ZrNi2Cu (P4/mmm), neutral missing Zr atom, zirconium-rich environment
functional: ML-DFT (r2SCAN)
E_f: 2.33 eV

Ag2NbO3 (P-1), neutral missing Ag atom, silver-rich environment
functional: ML-DFT (r2SCAN)
E_f: 0.14 eV

RbNiCuP (Pmmn), neutral missing Cu atom, copper-rich environment
functional: ML-DFT (r2SCAN)
E_f: 0.69 eV

CuAlSeS (I2_12_12_1), neutral missing S atom, sulfur-rich environment
functional: ML-DFT (r2SCAN)
E_f: 3.61 eV

CaHgSiS4 (Ama2), neutral missing Si atom, silicon-rich environment
functional: ML-DFT (r2SCAN)
E_f: 4.06 eV

SrNb2C2 (R-3m), neutral missing C atom, carbon-rich environment
functional: ML-DFT (r2SCAN)
E_f: 2.04 eV

Cd6Bi2S9 (P-31m), neutral missing S atom, sulfur-rich environment
functional: ML-r2SCAN+rVV10
E_f: 2.18 eV

CaMoB3 (P2_1/m), neutral missing B atom, boron-rich environment
functional: ML-DFT (r2SCAN)
E_f: 2.39 eV

Rb4BrCl3 (Cmmm), neutral Rb vacancy, Rb-rich
functional: ML-r2SCAN+rVV10
E_f: 5.44 eV

Sr2Sn5BiAs6 (P1), neutral missing Sr atom, strontium-rich environment
functional: ML-r2SCAN+rVV10
E_f: 4.18 eV

Cs2CoP4O12 (P2_1/c), neutral missing O atom, oxygen-rich environment
functional: ML-r2SCAN+U
E_f: 4.18 eV

NdNiN (P42/mmc), neutral N vacancy, N-rich
functional: ML-DFT (r2SCAN)
E_f: 3.21 eV

Ag6Re2O8TeSe (P2_1), neutral missing O atom, oxygen-rich environment
functional: ML-DFT-PBEsol
E_f: 2.81 eV

ScNb2C2 (Immm), neutral missing C atom, carbon-rich environment
functional: ML-DFT (r2SCAN)
E_f: 2.57 eV

WMnIr2 (Cmcm), neutral missing Ir atom, iridium-rich environment
functional: ML-DFT (r2SCAN)
E_f: 3.06 eV

Li2Y4W7O22 (P3), neutral missing O atom, oxygen-rich environment
functional: ML-DFT (r2SCAN)
E_f: 5.09 eV

Mg2ZnCdS4 (I-42m), neutral missing Cd atom, cadmium-rich environment
functional: ML-DFT (r2SCAN)
E_f: 4.68 eV

BeGe2P2 (I-4m2), neutral missing Be atom, beryllium-rich environment
functional: ML-r2SCAN+rVV10
E_f: 2.70 eV

ScCr6Sn6 (Amm2), neutral Cr vacancy, Cr-rich
functional: ML-DFT (r2SCAN)
E_f: 0.47 eV

Y2Ge3Bi4PSe (R-3m), neutral missing Bi atom, bismuth-rich environment
functional: ML-r2SCAN+D4
E_f: 0.65 eV

CoUTe3 (Pnma), neutral missing Co atom, cobalt-rich environment
functional: ML-DFT (r2SCAN)
E_f: 0.29 eV

AgNb2Ga2 (P4/mbm), neutral missing Nb atom, niobium-rich environment
functional: ML-DFT (r2SCAN)
E_f: 2.16 eV

Ba3LaAl2O8 (P2/c), neutral missing Ba atom, barium-rich environment
functional: ML-DFT (r2SCAN)
E_f: 8.46 eV

Sr2Pd5Os3 (Cmc21), neutral Sr vacancy, Sr-rich
functional: ML-DFT (r2SCAN)
E_f: 2.98 eV